## Cr<sub>3</sub>Cu (P6<sub>3</sub>/mmc)
ML-r²SCAN results
total density of states (TDOS) at E<sub>F</sub>: 0.37 per eV per atom

## Cs<sub>4</sub>InSbI<sub>4</sub>Br<sub>12</sub>Cl (P4/mmm)
ML-r2SCAN+rVV10 shifted to the HSE06 gap results
energy at which direct absorption first reaches 10 per micrometre: 1.4 eV